Provenance: each value below was estimated by a machine-learned model emulating the named method, and none was calculated or measured. Some random noise has been added.

For a system consisting of one vanadium atom in an interstitial position located at the Si(110)/SrGe boundary (remark: an idealized interface), the estimated r2SCAN segregation energy (minimum dopant energy over interface sites minus its energy within the semiconductor) is -1.6 eV.
Note that the estimated r2SCAN work of separation (relaxed, with the impurity staying on whichever surface gives the lower energy) for a layer of Cd(0001) on a substrate of RhSi(001) (FeSi structure) with 0.87 ML of S sandwiched between them (remark: not checked against measurements) is 0.35 J/m².
Property: work of separation; system: the NiAl(110)/YF3(010) (β-YF3 structure) boundary decorated with 2.4e14 atoms/cm² of F (remark: not checked against measurements); estimated r2SCAN value: about 0.5 J/m².
Our estimated r2SCAN estimate of the interface segregation energy (referenced to the dopant inside the semiconductor, negative if the best interface site attracts it) for substitutional Ge on the Si site where amorphous SnO2 meets Si(001) (remark: an idealized interface; a learned potential made the glass) is about 0.1 eV.
Result for an overlayer of Mg(0001) on CrB-type YSi(010) with an amount of B equivalent to 1.18 ML at the buried interface (remark: not checked against measurements), estimated r2SCAN level, relaxed separation energy per unit area: 1.79 J/m2.
The estimated r2SCAN prediction for the relaxed separation work (lower of the values for leaving the impurity on the film or on the substrate) of Au(111) on SrMoO4(001) (scheelite structure) with H at 13.8 atoms per nm² where the two meet (remark: not checked against measurements) is 0.0 J/m².
Note that the estimated HSE06 neutral-pair binding energy (positive when the pair is more stable than its separate neutral parts) for Hf on the Si sublattice paired with the Cl-on-Si substitution at nearest-neighbour distance in Si is 2.4 eV.
According to estimated HSE06, the defect-pair binding energy (all species neutral, positive for attraction) for Sr on the Cd sublattice paired with a single As atom replacing Te at nearest-neighbour distance in zinc-blende CdTe equals about 0.6 eV.
Estimated dopant segregation energy (best interface site relative to the semiconductor interior, negative if the interface is preferred) for the Mg-on-Si substitution placed at the amorphous Ga0.9Al0.1O1.5-on-Si(001) interface (remark: an idealized interface; a learned potential made the glass) (estimated r2SCAN): about -0.3 eV.
Our estimated HSE06 estimate of the pair binding energy (neutral charge states, negative if unbound) for Sb at a site normally held by P immediately neighbouring a vacancy on the Ga sublattice in zinc-blende GaP is 1.0 eV.
At the estimated r2SCAN+rVV10 level, the relaxed separation work (lower of the values for leaving the impurity on the film or on the substrate) for Pt3Sn(111) on Y2Si2O7(110) (thortveitite structure) with Cl at an areal density of 12.6 nm^-2 trapped beneath the film (remark: this method failed a lab check: a work of adhesion's change between two substrates) is 0.5 J/m2.
Question: For a complex of an interstitial H atom and the Ag_i defect at nearest-neighbour separation in CaF2, what is the neutral-state binding energy in estimated HSE06? Answer: 0.5 eV.
As for the nearest-neighbour configuration of O at an interstitial site and substitutional Sc on the Sn site in SnO (P4/nmm) (remark: all defects neutral), the defect-pair binding energy with estimated HSE06 comes out at 1.4 eV.
Turning to NaCl(110) (rock salt structure) covered first with 8.4 atoms/nm² of N and then with Nb(110) (remark: not checked against measurements), the estimated r2SCAN relaxed work of separation (cost per unit area of detaching the film, with the impurity on the more favourable face) amounts to 0.47 J/m².
If you need the total complex binding energy (summed formation energies of the neutral constituents minus that of the neutral cluster) for a monovacancy with one Bi and three Mg substituted in its first shell in Si (Fd-3m), estimated HSE06 gives 6.62 eV.
Within estimated HSE06, the binding energy (drop in energy from two distant neutral defects to one neutral pair) for one Pt atom in place of a host Si atom and the Ni-on-Si substitution in adjacent positions in the SiGe, ordered as zinc blende (the real alloy is random) lattice comes to 0.44 eV.
In the case of a defect pair in SiGe (F-43m) with one Li atom in an interstitial position next to the Cu_i defect, the defect-pair binding energy (all species neutral, positive for attraction) from estimated HSE06 is 0.6 eV.
Our estimated r2SCAN estimate of the segregation energy (energy change on moving the dopant from inside the semiconductor to its most stable interface site) for Sb substituting for Ge at an interface site in the Mo3Si (A15)/Ge(110) stack (remark: an idealized interface) is -1.3 eV.
